| Formula | Symmetry | Functional | Remark | Result |
|---|---|---|---|---|
| Pd₇Se₄(110)/Ag₂GeS₃(010) junction | - | ML-r²SCAN+rVV10 | this method failed a lab check | work of separation W_sep 1.27 J m-2 |
| monoclinic ZnCa₃Mg | P2₁/m | ML-r²SCAN | - | formation energy -0.08 eV atom⁻¹ |
| V5Ni6B15 | P-4 | ML-r²SCAN | - | formation energy -0.48 eV atom⁻¹ |
| Y2Hf2SiNi30Sn | P21/m | ML-r²SCAN | - | bulk modulus 185 GPa |